Estimates for ideal, clean interfaces

We ran ML-r²SCAN+rVV10 on the TaB(010) (Cmcm)/CsPbBr3(110) (Pm-3m) interface (remark: this method failed a lab check: work of separation) and found that its work of separation is 1.65 J/m².
We ran ML-r²SCAN+rVV10 on the Nb6C5(021) (C2/m)/PtF4(010) (Fdd2) interface (remark: this method failed a lab check: work of separation) and found that its work of separation is 4.65 J/m².